Surrogate-model predictions for known or invented materials.

We ran ML-HSE06+SOC on In0.1875Al0.8125N/Al0.375Ga0.625N on GaAs(0001) (remark: this method failed a lab check) and found that its valence-band offset (In0.1875Al0.8125N minus Al0.375Ga0.625N) is -0.10 eV.

We ran ML-HSE06+SOC on the In0.0625Al0.25Ga0.6875As0.125P0.875/ZnS0.6875Se0.0625Te0.25 heterojunction, strained to GaAs0.75P0.25 (001) (remark: this method failed a lab check) and found that its valence-band offset (In0.0625Al0.25Ga0.6875As0.125P0.875 minus ZnS0.6875Se0.0625Te0.25) is 0.24 eV.

We ran ML-HSE06+SOC on InAs/Hg0.5625Mg0.4375S on InAs(110) (remark: this method failed a lab check) and found that its valence-band offset (InAs minus Hg0.5625Mg0.4375S) is 0.97 eV.

We ran ML-HSE06+SOC on the InxGa1−xAs (x = 0.25)/AlAs1−xSbx (x = 0.0625) heterojunction, strained to InP (001) (remark: this method failed a lab check) and found that its valence-band offset (In0.25Ga0.75As minus AlAs0.9375Sb0.0625) is 0.40 eV.